# Properties predicted by machine learning

When In0.0625Al0.1875Ga0.75N/AlxGa1−xN (x = 0.8125), pseudomorphic on GaN(10−10) is calculated with ML-HSE06+SOC, the predicted band gap of Al0.8125Ga0.1875N is 4.31 eV. When MgS1−xTex (x = 0.25)/AlAs, pseudomorphic on Ge(001) is calculated with ML-HSE06+SOC, the predicted band gap of AlAs is 2.00 eV. We ran ML-HSE06+SOC on In0.4375Al0.5625As0.375Sb0.625/In0.25Ga0.75As0.0625Sb0.9375, pseudomorphic on GaSb(001) and found that its predicted band gap of In0.25Ga0.75As0.0625Sb0.9375 is 0.368 eV. We ran ML-HSE06+SOC on InSb/Cd0.25Mg0.75S0.4375Se0.5625, pseudomorphic on Hg0.3125Cd0.6875S(001) and found that its predicted band gap of Cd0.25Mg0.75S0.4375Se0.5625 is 3.14 eV. When In0.3125Ga0.6875As/Si0.28125Ge0.71875 on Al0.125Ga0.875Sb(001) is calculated with ML-HSE06+SOC, the predicted band gap of Si0.28125Ge0.71875 is 0.172 eV. When In0.6875Ga0.3125As0.5P0.5/In0.0625Ga0.9375As0.4375Sb0.5625, pseudomorphic on In0.375Al0.625As(001) is calculated with ML-HSE06+SOC, the predicted band gap of In0.0625Ga0.9375As0.4375Sb0.5625 is 0.67 eV. We ran ML-HSE06+SOC on InxGa1−xAs (x = 0.5625)/Cd0.125Mg0.875Se0.9375Te0.0625, pseudomorphic on Zn0.4375Cd0.5625Se(001) and found that its predicted band gap of Cd0.125Mg0.875Se0.9375Te0.0625 is 2.92 eV. When InxGa1−xAs (x = 0.9375)/ZnSe1−xTex (x = 0.6875), pseudomorphic on In0.75Al0.25As(001) is calculated with ML-HSE06+SOC, the predicted band gap of ZnSe0.3125Te0.6875 is 1.80 eV. When InP/In0.125Al0.0625Ga0.8125As0.4375P0.5625 on GaAs0.75Sb0.25(001) is calculated with ML-HSE06+SOC, the predicted band gap of In0.125Al0.0625Ga0.8125As0.4375P0.5625 is 1.41 eV. When Al0.6875Ga0.3125As0.75Sb0.25/InxGa1−xAs (x = 0.375), pseudomorphic on AlP0.5Sb0.5(001) is calculated with ML-HSE06+SOC, the predicted band gap of In0.375Ga0.625As is 0.70 eV. When In0.625Al0.375As0.6875Sb0.3125/In0.1875Ga0.8125P0.125Sb0.875, pseudomorphic on InP(001) is calculated with ML-HSE06+SOC, the predicted band gap of In0.1875Ga0.8125P0.125Sb0.875 is 0.564 eV. We ran ML-HSE06+SOC on GaP/AlxGa1−xSb (x = 0.375), pseudomorphic on GaSb(110) and found that its predicted band gap of Al0.375Ga0.625Sb is 1.02 eV.